# Surrogate-model predictions for real and hypothetical materials (not first-principles results)

When Ce3Zr6FeSn6Cl38 (P-1) is calculated with ML-r2SCAN+rVV10, the hole effective mass is 24.5 m₀.
When a (10-12)-oriented surface of Nb5N6 (P6_3/mcm) is calculated with ML-PBEsol, the surface energy is 2.20 J m⁻².
We ran ML-r2SCAN with HSE06 band edges on a lithium-on-calcium substitution in Ca4P6O19 (P-1) (at the chemical potential limit most favorable to the defect) (remark: further charges may be stable) and found that its formation energy with the Fermi level at midgap is -0.50 eV.
We ran ML-r2SCAN on Sr3Ge6F20 (P-3c1) and found that its high-frequency dielectric constant ε_∞ (r2SCAN) is 2.52.
We ran ML-r2SCAN on NaZn2Fe4Pd8 (P4/nmm) and found that its E_f is -0.24 eV per atom.
When P-6m2 MoC(10-10) on P-421m BaSe3(100) is calculated with ML-r2SCAN+rVV10 with HSE06 band edges (remark: this method failed a lab check), the electron Schottky barrier is 0.98 eV.
We ran ML-r2SCAN on the (001) surface of MnFeGa2 (I-4m2) and found that its vacuum work function is 4.12 eV.
We ran an ML model of the study of adsorption in HSE06 (starting from r2SCAN's structures) on a (101)-oriented surface of Zn2ScPN4 (I-42m) and found that its CO adsorption energy (HSE06) is -1.49 eV.
When Zr3CeC4 (P4/mmm) is calculated with ML-r2SCAN+rVV10, the shear elastic modulus is 130 GPa.
When a (100)-oriented surface of Ru3Bi12Al2Th (P4/nbm) is calculated with ML-r2SCAN+rVV10, the vacuum work function is 4.17 eV.
When 1L-ZrNCl on a Ti2CCl2 electrode is calculated with ML-r2SCAN+rVV10, the unrelaxed work of separation W_sep is 0.23 J m⁻².
We ran ML-r2SCAN+rVV10 on CuAu(101) on SrO(001) (rock salt structure) (remark: this method failed a lab check) and found that its work of interfacial separation per unit area is 0.89 J m⁻².
We ran ML-r2SCAN on MoSi2 on ZnTe(110) and found that its interface energy is 2.03 J m⁻².
When aluminum zirconium oxynitride glass (Zr/(Al+Zr) = 0.28, N/(N+O) = 0.49) is calculated with ML-r2SCAN+rVV10 (remark: a learned potential made the glass), the E_form is -2.35 eV per atom.
When Si0.45Ta0.34Ti0.21O2.17 glass is calculated with ML-HSE06 (remark: a learned potential made the glass), the predicted band gap (tail states included) is 4.67 eV.
When Pd2SmGe2 (I4/mmm) is calculated with ML-r2SCAN, the shear elastic modulus is 43.3 GPa.
We ran ML-HSE06 on Sn8Mg4Y7La (Ibam) and found that its predicted VBM–CBM gap is 0.00 eV.
When Mg3P2 (P-3m1) is calculated with ML-HSE06, the predicted VBM–CBM gap is 1.90 eV.
We ran ML-r2SCAN+D3 on Ge0.11Sb0.4Se0.49 glass (remark: a learned potential made the glass) and found that its E_form is -0.12 eV per atom.
We ran ML-r2SCAN on TiPt2O6 (P4_2/mnm) (300 K) and found that its isotopically pure lattice thermal conductivity is 29.3 W/(m·K).
When a (001)-oriented surface of Zr2N2Se (Immm) is calculated with ML-r2SCAN+rVV10, the surface energy is 1.07 J m⁻².
When a (110)-oriented surface of GaCuIrTi (F-43m) is calculated with an ML model of the study of adsorption in HSE06+D4 (starting from r2SCAN's structures), the ΔE_ads(CO) at the HSE06-D4 level is -2.26 eV.
When a film of cubic CoS2(100) on tetragonal Ca4Bi2O(001) is calculated with ML-r2SCAN+rVV10 with HSE06 band edges (remark: this method failed a lab check), the electron Schottky barrier is 1.28 eV.
When Mg migration by the vacancy mechanism in Mg3MoN4 (Pmn21) (charge: 2, path: the easiest) is calculated with ML-r2SCAN on a learned potential's paths, the migration barrier is 1.23 eV.